Machine-learned estimates follow: all values approximate what the named method would give, and none is a calculation or measurement. Some random noise has been added.

Surrogate r2SCAN predicts the relaxed separation energy per unit area for the W(110)/δ-MoN-type MoN(10-11) interface with 1.2e15 S atoms per square centimetre (remark: not checked against measurements) to be 0.89 J/m².
As for the W interstitial where Mg meets Si(110) (remark: an idealized interface), the minimum segregation energy (interface minus semiconductor interior, at the most favourable site) with surrogate r2SCAN comes out at -1.8 eV.
Here the pair binding strength (energy by which the neutral pair lies below its separate neutral constituents) for the F_i defect and N at a site normally held by O in adjacent positions in the bixbyite Y2O3 lattice is given by surrogate HSE06 as about 0.0 eV.
The surrogate r2SCAN data give the bulk-to-interface transfer energy (dopant energy at the best interface site minus that in the semiconductor) for a substitutional Sb atom at the plane of contact between Hf5Si3 and Si(111) (remark: an idealized interface) as about -0.7 eV.
